Approximate values from a learned model (not simulated directly):

Cu₃Cr₄(AsO₄)₆ in P1̄ by ML-HSE06 hybrid DFT => predicted energy band gap 3.12 eV